Surrogate-model predictions

| Compound | Theory | Work of separation [J/m²] |
|---|---|---|
| rhombohedral RbSmSe<sub>2</sub> (0001)/hexagonal MoS<sub>2</sub> (0001) junction | surrogate r2SCAN+rVV10 | 0.3 |
| CsCl-type TbZn (110)/hcp Lu (10-10) junction | surrogate r2SCAN+rVV10 | 2.4 |